ML estimates for possibly hypothetical materials:

ML-r²SCAN gives MgSnAsP (Cc) an average sound speed v_avg of 2.92 km s⁻¹.
ML-r²SCAN gives Be9Sc2N8 (#15) an average sound speed v_avg of 7.23 km s⁻¹.
ML-r²SCAN gives LiY3Ga2 (#123) an average sound speed v_avg of 2.92 km s⁻¹.
ML-r²SCAN predicts that CaNi4Ga (P6/mmm) has an average sound speed v_avg of 3.38 km s⁻¹.
ML-r²SCAN predicts that Mo3P4 (C2/m) has an average sound speed v_avg of 4.73 km s⁻¹.
ML-r²SCAN gives Rh5Au2Zn (#139) an average sound speed v_avg of 2.56 km s⁻¹.
ML-r²SCAN gives TbAsS (#62) an average sound speed v_avg of 3.23 km s⁻¹.
ML-r²SCAN+rVV10 predicts that YMg4Sc7Te16 (#176) has an average sound speed v_avg of 2.18 km s⁻¹.
ML-r²SCAN predicts that Y3Rh2Sb3 (#15) has an average sound speed v_avg of 2.68 km s⁻¹.
ML-r²SCAN+U predicts that EuCuO3 (#2) has an average sound speed v_avg of 2.93 km s⁻¹.
ML-r²SCAN gives BaSnO2 (P21/c) an average sound speed v_avg of 2.24 km s⁻¹.
ML-r²SCAN predicts that AlNiZn (#74) has an average sound speed v_avg of 3.94 km s⁻¹.
ML-r²SCAN predicts that UTi3Tc4 (Pmmm) has an average sound speed v_avg of 2.91 km s⁻¹.
ML-r²SCAN gives Y2Mn3Si5 (Ibam) an average sound speed v_avg of 4.25 km s⁻¹.
ML-r²SCAN predicts that Ho2V3Ni4 (P41212) has an average sound speed v_avg of 2.67 km s⁻¹.
ML-r²SCAN gives SrSbAs (#35) an average sound speed v_avg of 2.36 km s⁻¹.
ML-r²SCAN+U gives Pb2O3F (#63) an average sound speed v_avg of 2.06 km s⁻¹.
ML-r²SCAN gives Ni8Al (I4/mmm) an average sound speed v_avg of 3.85 km s⁻¹.
ML-r²SCAN gives Sc2LiAu2 (#52) an average sound speed v_avg of 1.89 km s⁻¹.
ML-r²SCAN predicts that Rh2Cu5Au (#139) has an average sound speed v_avg of 2.48 km s⁻¹.
ML-r²SCAN+U+rVV10 gives RbCrSnCl6 (P312) an average sound speed v_avg of 1.77 km s⁻¹.
ML-r²SCAN predicts that Rh6PtGe (#200) has an average sound speed v_avg of 3.13 km s⁻¹.
ML-r²SCAN predicts that AgIr2 (#164) has an average sound speed v_avg of 2.73 km s⁻¹.
ML-r²SCAN gives Gd4AuCu3 (#25) an average sound speed v_avg of 1.56 km s⁻¹.